formula  space group  case  theory  remark  donor ionization energy (+/0) [eV]
O11 Se2 V2  C2/c  substitutional P impurity at the O site  ML-r2SCAN with HSE06 band edges  further charges may be stable  1.14
In1 Na3 O3  I-43m  substitutional Cr impurity at the In site  ML-r2SCAN with HSE06 band edges  further charges may be stable  0.91